Estimates for ideal, clean interfaces

Calculations on a Cr3Si (110) [Pm-3n]/IrSb3 (110) [Im-3] junction with ML-predicted r2SCAN+rVV10 (remark: this method failed a lab check: work of separation) yield a work of separation of 4.1 J/m2.
Calculations on an YGe (001) [Cmcm]/FeCo (110) [Pm-3m] junction with ML-predicted r2SCAN+rVV10 yield a work of separation of 2.65 J/m2.
With ML-predicted r2SCAN+rVV10, we obtain for R-3m MoB2(10-14) on P63/mmc CrSb(10-10) a work of separation of 1.9 J/m2.
Calculations on a LiPd (10-10) [P-6m2]/Sr3Sn2O7 (100) [Cmcm] junction with ML-predicted r2SCAN+rVV10 (remark: this method failed a lab check: work of separation) yield a work of separation of 1.17 J/m2.
With ML-predicted r2SCAN+rVV10, we obtain for a WSi2 (001) [I4/mmm]/CaO (100) [Fm-3m] junction (remark: this method failed a lab check: work of separation) a work of separation of 0.83 J/m2.
Calculations on an AlInAs2 (100) [P-4m2] [zincblende (110)]/LiTa3O8 (110) [C2/c] junction with ML-predicted r2SCAN+rVV10 yield a work of separation of 0.7 J/m2.
With ML-predicted r2SCAN+rVV10, we obtain for Na (110)/MoO2 (010) (tugarinovite type) (remark: this method has passed no lab check, and failed one on pairs that react) a work of separation of 1.6 J/m2.
Calculations on a WS2 (0001) [P6_3/mmc]/BaMg2Sb2 (0001) [P-3m1] junction with ML-predicted r2SCAN+rVV10 yield a work of separation of 0.39 J/m2.
Calculations on a La (110) [Fm-3m]/Ir3Si (110) [I4/mcm] junction with ML-predicted r2SCAN+rVV10 yield a work of separation of 4.48 J/m2.
Calculations on a WC (10-11) [P-6m2]/TiAlN2 (110) [P4/mmm] [rock salt (100)] junction with ML-predicted r2SCAN+rVV10 yield a work of separation of 2.55 J/m2.
With ML-predicted r2SCAN+rVV10, we obtain for I4/mcm TiSb2(110) on Ima2 Sr2In2O5(100) (remark: this method failed a lab check: work of separation) a work of separation of 2.38 J/m2.
Calculations on Pm-3m BaSnO3(100) on Fdd2 Sr3P4(100) with ML-predicted r2SCAN+rVV10 yield a work of separation of 2.04 J/m2.
With ML-predicted r2SCAN+rVV10, we obtain for Mo (110)/BaF2 (110) (fluorite type) (remark: this method failed a lab check: a work of adhesion's change between two substrates) a work of separation of 0.53 J/m2.
Calculations on a WTe2 (001) [Pmn2_1]/Rb2PtCl6 (111) [Fm-3m] junction with ML-predicted r2SCAN+rVV10 (remark: this method failed a lab check: work of separation) yield a work of separation of 0.28 J/m2.
Calculations on a ScB2 (0001) [P6/mmm]/PtCoO2 (01-12) [R-3m] junction with ML-predicted r2SCAN+rVV10 yield a work of separation of 4.41 J/m2.
Calculations on a NaF (100) [Fm-3m]/KPrTe2 (0001) [R-3m] junction with ML-predicted r2SCAN+rVV10 yield a work of separation of 0.24 J/m2.
With ML-predicted r2SCAN+rVV10, we obtain for a NbRu (110) [P4/mmm]/TbHg (110) [Pm-3m] junction a work of separation of 3.15 J/m2.
With ML-predicted r2SCAN+rVV10, we obtain for an InTe (111) [Fm-3m]/ScPt3 (110) [Pm-3m] junction a work of separation of 2.66 J/m2.
Calculations on an AuZn (110) [Pm-3m]/WSi2 (110) [I4/mmm] junction with ML-predicted r2SCAN+rVV10 yield a work of separation of 2.66 J/m2.
With ML-predicted r2SCAN+rVV10, we obtain for a Ni3Sn4 (001) [C2/m]/Au (100) [Fm-3m] junction a work of separation of 2.36 J/m2.
With ML-predicted r2SCAN+rVV10, we obtain for an YSi2 (10-11) [P6/mmm]/SrS (100) [Fm-3m] junction (remark: this method failed a lab check: work of separation) a work of separation of 0.5 J/m2.
Calculations on a ThTe (111) [Pm-3m]/Na2HgO2 (001) [I4/mmm] junction with ML-predicted r2SCAN+rVV10 (remark: this method failed a lab check: work of separation) yield a work of separation of 2.33 J/m2.
With ML-predicted r2SCAN+rVV10, we obtain for a CuAlS2 (101) [I-42d]/InVO4 (010) [Cmcm] junction a work of separation of 1.43 J/m2.
Calculations on a LaNi2 (100) [Fd-3m]/ScPt (110) [Pm-3m] junction with ML-predicted r2SCAN+rVV10 yield a work of separation of 2.48 J/m2.